Surrogate-model predictions

With surrogate HSE, we obtain for a La substitutional on Cu complexed with a Na substitutional on Cu in cuprite red copper oxide a binding energy E_b (energy cost of separating the pair) for (La_{Cu}–Na_{Cu})⁰ from La_{Cu}⁰ + Na_{Cu}⁰ of 0.18 eV.